Surrogate-model predictions

Q: What does estimated HSE06 give for the Sn_Si-Y_Si pair in alpha-quartz SiO2?
A: The binding energy for Sn_Si(0) + Y_Si(+1) → Sn_Si–Y_Si(+1) is 0.48 eV.